Learned estimates of DFT results for possibly hypothetical materials

AlAs/Cd0.5625Zn0.4375S heterostructure on Si0.90625Sn0.09375(001)
functional: ML-HSE06+SOC
estimated first layer's gap: 1.9 eV

GaP/AlP0.125As0.875 heterostructure on GaAs(001)
functional: ML-HSE06+SOC
estimated first layer's gap: 1.6 eV

Al0.625Ga0.375As0.8125Sb0.1875/AlAs heterostructure on GaAs(110)
functional: ML-HSE06+SOC
estimated first layer's gap: 1.4 eV

Cd0.4375Zn0.5625Se/MgTe0.25S0.75 heterostructure on GaSb(001)
functional: ML-HSE06+SOC
estimated first layer's gap: 1.5 eV

Mg0.4375Zn0.5625S/Cd0.375Mg0.625S0.125Se0.6875Te0.1875 heterostructure on Zn0.625Cd0.375Se(001)
functional: ML-HSE06+SOC
estimated first layer's gap: 3.1 eV

MgSe0.0625S0.9375/Ge heterostructure on GaAs(001)
functional: ML-HSE06+SOC
estimated first layer's gap: 4.4 eV

Al0.375Ga0.625N/InAs on ZnO(10−10)
functional: ML-HSE06+SOC
estimated first layer's gap: 3.2 eV

Cd0.9375Mg0.0625S0.5625Te0.4375/In0.1875Al0.8125As0.25Sb0.75 on InAs0.625P0.375(001)
functional: ML-HSE06+SOC
estimated first layer's gap: 1.3 eV

InAs0.875Sb0.125/Cd0.125Mg0.875S0.4375Te0.5625 on GaSb(110)
functional: ML-HSE06+SOC
estimated first layer's gap: 0.13 eV

Ge0.8125Si0.1875/AlAs heterostructure on Si0.75Ge0.25(001)
functional: ML-HSE06+SOC
estimated first layer's gap: 0.7 eV

Al0.3125In0.6875P/GaP0.875As0.125 heterostructure on GaAs(001)
functional: ML-HSE06+SOC
estimated first layer's gap: 2.1 eV

CdTe0.625Se0.375/Al0.875Ga0.125As0.0625Sb0.9375 heterostructure on Hg0.3125Mg0.6875Te(001)
functional: ML-HSE06+SOC
estimated first layer's gap: 1.0 eV

Al0.8125In0.1875P/AlAs heterostructure on GaAs(110)
functional: ML-HSE06+SOC
estimated first layer's gap: 2.1 eV

AlP0.125As0.875/Ga0.4375In0.5625As heterostructure on In0.375Ga0.625As(001)
functional: ML-HSE06+SOC
estimated first layer's gap: 1.7 eV

Ga0.375Al0.625As/In0.3125Ga0.6875As0.9375P0.0625 heterostructure on GaAs(001)
functional: ML-HSE06+SOC
estimated first layer's gap: 2.0 eV

Si0.71875Ge0.21875Sn0.0625/Si0.34375Ge0.625Sn0.03125 heterostructure on Ge(110)
functional: ML-HSE06+SOC
estimated first layer's gap: 0.9 eV

Si0.03125Ge0.96875/Ge0.875Sn0.125 on Si0.28125Ge0.71875(001)
functional: ML-HSE06+SOC
estimated first layer's gap: 0.7 eV

InP0.5As0.5/GaSb0.6875P0.3125 heterostructure on InP(001)
functional: ML-HSE06+SOC
estimated first layer's gap: 0.8 eV

Zn0.8125Mg0.1875O/Al0.75In0.25N heterostructure on GaN(0001)
functional: ML-HSE06+SOC
estimated first layer's gap: 2.9 eV

InSb0.25P0.75/Cd0.8125Hg0.1875Se heterostructure on InP(001)
functional: ML-HSE06+SOC
estimated first layer's gap: 0.7 eV

Ga0.625In0.375As/GaP0.0625As0.9375 heterostructure on GaAs(001)
functional: ML-HSE06+SOC
estimated first layer's gap: 0.8 eV

Mg0.125Zn0.875Se/AlSb0.25As0.75 heterostructure on MgS(001)
functional: ML-HSE06+SOC
estimated first layer's gap: 2.4 eV

Si0.53125Ge0.40625Sn0.0625/Ge0.1875Si0.8125 heterostructure on Si0.75Ge0.25(110)
functional: ML-HSE06+SOC
estimated first layer's gap: 0.6 eV

In0.625Ga0.375As0.0625P0.9375/Ga0.6875In0.3125Sb heterostructure on GaSb(110)
functional: ML-HSE06+SOC
estimated first layer's gap: 0.48 eV

In0.0625Al0.8125Ga0.125As/Ga0.6875In0.3125Sb heterostructure on GaAs(001)
functional: ML-HSE06+SOC
estimated first layer's gap: 1.9 eV

InSb0.125As0.875/In0.125Al0.75Ga0.125As0.1875Sb0.8125 heterostructure on In0.625Al0.375As(001)
functional: ML-HSE06+SOC
estimated first layer's gap: 0.16 eV

AlAs0.75Sb0.25/GaSb on InP(001)
functional: ML-HSE06+SOC
estimated first layer's gap: 1.5 eV

In0.6875Ga0.3125As0.4375Sb0.5625/InP0.8125As0.1875 heterostructure on InAs(001)
functional: ML-HSE06+SOC
estimated first layer's gap: 0.17 eV

In0.25Ga0.75As0.4375P0.5625/AlP heterostructure on Al0.8125Ga0.1875P(001)
functional: ML-HSE06+SOC
estimated first layer's gap: 1.7 eV

AlAs0.375Sb0.625/GaAs on In0.125Ga0.875As(001)
functional: ML-HSE06+SOC
estimated first layer's gap: 1.1 eV

Ge0.9375Si0.0625/Si heterostructure on GaP(001)
functional: ML-HSE06+SOC
estimated first layer's gap: 0.6 eV

In0.3125Ga0.6875As0.3125Sb0.6875/In0.75Ga0.25As0.8125P0.1875 on In0.375Ga0.625As(001)
functional: ML-HSE06+SOC
estimated first layer's gap: 0.39 eV